Surrogate-model predictions

Crystal	Space group	System	Functional	Migration barrier [eV]
monoclinic zirconia	P2₁/c	diffusion of Zr-site Fe via Zr vacancies, q=-3	estimated DFT-r2SCAN	2.8
3C-silicon carbide	F-43m	diffusion of Si-site K via Si vacancies, q=+1	ML-estimated DFT-HSE06	5.61
aluminum arsenide	-	Co hopping between interstitial positions, q=0	ML-predicted DFT-r2SCAN	0.44
ruthenium	-	diffusion of Ru-site As via Ru vacancies	estimated DFT-r2SCAN	1.94
rhombohedral yttrium oxyfluoride	R-3m	Ru hopping between interstitial positions, q=+4	ML-predicted DFT-HSE06	2.46
θ-alumina	C2/m	Ta hopping between interstitial positions, q=0	ML-DFT-HSE06	0.6
cuprite cuprous oxide	Pn-3m	La hopping between interstitial positions, q=+3	estimated DFT-HSE06	0.86
cadmium telluride	-	Mn hopping between interstitial positions, q=+1	ML-predicted DFT-r2SCAN	0.37
rock-salt zirconium nitride	Fm-3m	diffusion of N-site Fe via N vacancies	ML-predicted DFT-r2SCAN	4.25
CaF2	Fm-3m	Cr migration by the interstitial mechanism, fluorite-type, charge +2	ML-predicted DFT-HSE06	1.87
GaP	F-43m	Ta migration by the interstitial mechanism, zinc-blende, charge +4	surrogate DFT-r2SCAN	2.15
magnesium oxide	-	Nb hopping between interstitial positions, q=+2	surrogate DFT-r2SCAN	1.31
Si	Fd-3m	Ru migration by the vacancy mechanism, diamond-cubic, on Si's site, paired with a vacancy of Si, charge -1	ML-estimated DFT-r2SCAN	1.47
bixbyite indium oxide	Ia-3	Ta hopping between interstitial positions, q=+3	ML-DFT-HSE06	1.89